Estimated by a model fitted to DFT

{"formula": "wurtzite ZnO", "sg": "P63mc", "case": "O on Zn's site next to a vacancy of O", "xc": "ML-predicted HSE06", "remark": "shallow levels aren't counted", "acceptor level (0/−) above E_v [eV]": 2.37}